Surrogate-model predictions

Q: What does surrogate r2SCAN+rVV10 give for the ZrMo2(100)/TiO2(112) (I41/amd) interface (remark: this method failed a lab check: work of separation)?
A: The separation work is 2.7 J/m2.

Task: estimate the surrogate r2SCAN+rVV10 result for the Ni2B(110)/Ni3Sn4(001) interface.
Answer: separation work 3.2 J/m2

Q: What does surrogate r2SCAN+rVV10 give for P63/mmc Mo2GaC(10-12) on P4/mmm NbRu(101)?
A: The separation work is 4.4 J/m2.

Q: What does surrogate r2SCAN+rVV10 give for the MgGeN2(100)/Sr2Si(100) interface?
A: The separation work is 1.6 J/m2.